formula & method & remark & electron injection barrier [eV] \\
\hline
Nb3Rh on Ge(001) & ML-r2SCAN with HSE06 band edges & this method failed a lab check & 0.52 \\
ScB12 on 3C-SiC(110) & ML-r2SCAN with HSE06 band edges & this method failed a lab check & 0.66 \\
interface between PtSi and ZnO(000-1) & ML-r2SCAN with HSE06 band edges & this method failed a lab check & 0.26 \\
interface between C49-TiSi2 and β-Ga2O3(-201) & ML-r2SCAN with HSE06 band edges & this method failed a lab check & -0.14 \\
interface between CuTe and CdSe(0001) & ML-r2SCAN with HSE06 band edges & this method failed a lab check & 0.09 \\
interface between Mg2Er and Si(111) & ML-r2SCAN with HSE06 band edges & this method failed a lab check; 4f levels left out & 0.27 \\
interface between CoSi and c-BN(001) & ML-r2SCAN with HSE06 band edges & this method failed a lab check & 3.07 \\
Zr2Rh on GaP(001) & ML-r2SCAN with HSE06 band edges & this method failed a lab check & 1.00 \\
interface between Hf2Si and Ge(001) & ML-r2SCAN with HSE06 band edges & this method failed a lab check & 0.49 \\
interface between NbAl3 and InGaAs2(001) & ML-r2SCAN with HSE06 band edges & this method failed a lab check & -0.18 \\
interface between ScRh3 and InAs(001) & ML-r2SCAN with HSE06 band edges & this method failed a lab check & -0.44 \\
interface between LaC2 and GaN(000-1) & ML-r2SCAN with HSE06 band edges & this method failed a lab check & 0.79 \\
interface between V2B3 and AlGaN2(10-10) & ML-r2SCAN with HSE06 band edges & this method failed a lab check & 1.80 \\
interface between TiSb and Ge(001) & ML-r2SCAN with HSE06 band edges & this method failed a lab check & 0.47 \\
interface between La3Sn7 and Si(110) & ML-r2SCAN with HSE06 band edges & this method failed a lab check & 0.63 \\
interface between ZrSi and GaN(10-10) & ML-r2SCAN with HSE06 band edges & this method failed a lab check & 0.80 \\
interface between Ti3Pt5 and β-Ga2O3(100) & ML-r2SCAN with HSE06 band edges & this method failed a lab check & 0.37 \\
interface between Sr5Ge3 and GaN(0001) & ML-r2SCAN with HSE06 band edges & this method failed a lab check & 0.57 \\
interface between Ti3Ga and diamond(110) & ML-r2SCAN with HSE06 band edges & this method failed a lab check & 4.29 \\
Ni2Si on AlAs(001) & ML-r2SCAN with HSE06 band edges & this method failed a lab check & 0.95 \\
interface between CaSi2 and SiGe(110) & ML-r2SCAN with HSE06 band edges & this method failed a lab check & 0.83 \\
CuTe on AlGaN2(000-1) & ML-r2SCAN with HSE06 band edges & this method failed a lab check & 2.86 \\
interface between TiGe2 and 4H-SiC(000-1) & ML-r2SCAN with HSE06 band edges & this method failed a lab check & 1.22 \\
interface between Zr3Si2 and 6H-SiC(0001) & ML-r2SCAN with HSE06 band edges & this method failed a lab check & 0.75 \\